| Compound | Symmetry | Functional | Result |
|---|---|---|---|
| Sc5Zr5Ga6 | Cm | ML-r²SCAN | plasma frequency 1.6 eV |
| La4FeBi2 | I4/mmm | ML-r²SCAN | intraband plasma energy at the r2SCAN level 2.7 eV |
| CoPd2Sn8 | P-1 | ML-r²SCAN | plasma frequency 3.6 eV |
| Y2InH | P4/nmm | ML-r²SCAN | plasma frequency 1.8 eV |